Machine-learning estimates, not calculations

Within ML-HSE06, a single Li atom replacing Hf immediately neighbouring Na on the Hf sublattice in ferroelectric orthorhombic HfO2 is found to have a binding energy (attraction positive) for Li_Hf(-1) + Na_Hf(-1) → Li_Hf–Na_Hf(-2) of 1.36 eV.